Output of a DFT surrogate for known or invented materials (not first-principles results)

formula & space group & method & m$_h$ [m_0] \\
\hline
triclinic La$_2$Al$_2$SiGeO$_{10}$ & P1, No. 1 & ML-DFT (r2SCAN) & 5.0 \\
Tl4Ge5S12 & P-1 & ML-r²SCAN+rVV10 & 2.39 \\
Sr2LaSbO6 & R-3 & ML-DFT (r2SCAN) & 3.00 \\
rhombohedral ordered Ba$_{0.375}$Ca$_{0.625}$Te & R$\bar{3}$m, No. 166 & ML-r²SCAN+rVV10 & 0.62 \\